{"formula": "non-crystalline TiMoHf (atomic ratio Ti:Mo:Hf = 56:28:16)", "xc": "ML-DFT (r2SCAN)", "remark": "a learned potential made the glass; the modulus is about 15% above a fully relaxed glass's", "Young's modulus [GPa]": 93}
{"formula": "amorphous Ba50In33S17 oxide", "xc": "ML-r2SCAN+rVV10", "remark": "a learned potential made the glass", "Young's modulus [GPa]": 45.2}
{"formula": "glassy In–Ge–W–Si–O (27.3 at.% In, 5.2 at.% Ge, 3 at.% W, 1.5 at.% Si and 63.1 at.% O)", "xc": "ML-r2SCAN+rVV10", "remark": "a learned potential made the glass", "Young's modulus [GPa]": 95}
{"formula": "amorphous Co94Hf6", "xc": "ML-DFT (r2SCAN)", "remark": "a learned potential made the glass; the modulus is about 15% above a fully relaxed glass's", "Young's modulus [GPa]": 158}